{"compound": "LaH2/In2AsP(001) interface", "method": "ML-r2SCAN with HSE06 band edges", "remark": "this method failed a lab check", "n-SBH [eV]": -0.39}
{"compound": "CuAl2/AlP(001) interface", "method": "ML-DFT-r2SCAN", "areal energy density of the interface [J/m²]": 1.04}
{"compound": "tetragonal CaSc2F8", "space_group": "I-42m, no. 121", "method": "ML-DFT-r2SCAN", "shear elastic modulus [GPa]": 32.6}
{"compound": "monoclinic Ta2S5", "space_group": "Pm, no. 6", "method": "ML-r2SCAN+rVV10", "B_0 [GPa]": 42.9}
{"compound": "orthorhombic Ni2Si(100)/cubic CaTe(100) junction", "method": "ML-r2SCAN+rVV10", "remark": "this method failed a lab check", "W_sep [J/m²]": 1.49}
{"compound": "monoclinic Ge15TeO32", "space_group": "C2, no. 5", "method": "ML-DFT-r2SCAN", "conduction-band effective mass [m₀]": 0.62}
{"compound": "Fm-3m MgO(100) on I-42d AgInS2(101)", "method": "ML-r2SCAN+rVV10 with HSE06 band edges", "E_v(film) - E_v(substrate) [eV]": -1.22}
{"compound": "C-type Lu2O3(100)/tetragonal CuInSe2(110) junction, fit 2", "method": "ML-r2SCAN+rVV10", "remark": "this method failed a lab check", "W_sep [J/m²]": 1.17}